Neural-network predictions for known or invented materials.

| Formula | Symmetry | Method | Remark | Result |
|---|---|---|---|---|
| Ag₆GaIn₂IrY₁₂ | No. 204 | ML-r²SCAN | probably metallic, and in good metals electrons carry most of the heat | minimum lattice thermal conductivity 0.54 W/(m K) |
| PdS₈V₄ | No. 12 | ML-r²SCAN | - | largest atomic moment 1.3 μB |